Rough figures, taken from calculations and perturbed at random.

The approximate hybrid DFT (HSE06) data give the relative energy E$_{rel}$ at the indium site in the 1st atomic plane of InP (main interface site taken as zero) for Zn in place of Al or In at the interface of In0.5Al0.5As on InP(001) (1.43×10¹⁴ per cm²) as about 0.08 eV.
When interfacial Cd occupying Al or Ga lattice sites in the Al$_{0.5}$Ga$_{0.5}$As/GaAs(001) heterostructure (1.56×10¹⁴ atoms/cm²) is treated with approximate hybrid DFT (HSE06), the energy difference ΔE when replacing Ga in the fourth GaAs atomic layer, measured from the main interface site is 0.0 eV.
For the energy on the substitutional site in the first atomic layer of Ge relative to the main interface site for thallium occupying the germanium site at the interface of GaAs grown on (001)-oriented germanium (1.55×10¹⁴ atoms/cm²), the approximate hybrid DFT (HSE06) value is 0.03 eV.
Evaluating the site energy when replacing a host atom in the third silicon atomic layer, with the main interface site taken as zero for P in place of Ge or Si at the interface of Ge on Si(111) (1.95×10¹⁴ per cm²) with approximate DFT (r2SCAN) gives about 0.00 eV.
If approximate DFT (r2SCAN) is used for Bi in place of As at the interface of AlAs on GaAs(001) (1.56×10¹⁴ per cm²), the resulting relative energy E$_{rel}$ at the arsenic site in the 1st atomic plane of GaAs (main interface site taken as zero) is about 0.22 eV.
For interfacial B occupying Al or Ga lattice sites in the AlN/GaN(0001) heterostructure (2.85×10¹⁴ atoms/cm²), the approximate DFT (r2SCAN) ΔE (substituting for Ga in bulk GaN, relative to the main interface site) is about 0.02 eV.
Method: approximate hybrid DFT (HSE06); property: ΔE (substituting for Al in bulk In$_{0.5}$Al$_{0.5}$As, relative to the main interface site); structure: Be in place of Al or In at the interface of In0.5Al0.5As on InP(001) (1.43×10¹⁴ per cm²); value: 0.07 eV.
System: Zn in place of Ga or In at the interface of In0.5Ga0.5As on InP(001) (1.43×10¹⁴ per cm²); functional: approximate DFT (r2SCAN); ΔE (substituting for Ga in bulk In$_{0.5}$Ga$_{0.5}$As, relative to the main interface site): -0.09 eV.
Approximate hybrid DFT (HSE06) | O in place of As at the interface of Al0.5Ga0.5As on GaAs(001) (1.56×10¹⁴ per cm²) | ΔE (substituting for As in bulk GaAs, relative to the main interface site) | about 1.0 eV
